All values below are estimates from a machine-learned model of what the named method would give, not calculations or measurements. Some random noise has been added.

Checked the surrogate r2SCAN interfacial segregation energy (energy at the preferred interface site, taking the semiconductor interior as zero) for substitutional B on the Si site at an interface site in the amorphous Ta0.8Zr0.2O2.4/SiGe3(001) stack (remark: an idealized interface; a learned potential made the glass) and got about -0.5 eV.
With exchange and correlation described by surrogate r2SCAN, the segregation energy per dopant atom for a single Au interstitial at the junction of IrGe and Si(111) (remark: an idealized interface) is -2.2 eV.
When an interface between Nb4N5 and Si(001) containing an extra Hf atom between lattice sites (remark: an idealized interface) is treated with surrogate r2SCAN, the solute segregation energy (energy with the dopant at its preferred interface site less that with it in the semiconductor) is about -4.3 eV.
In this work, the interfacial segregation energy (energy at the preferred interface site, taking the semiconductor interior as zero) for a single Pt interstitial at the buried interface of amorphous Al0.6Nd0.4O1.5-covered Si(001) (remark: an idealized interface; a learned potential made the glass) at the surrogate r2SCAN level is about -0.3 eV.
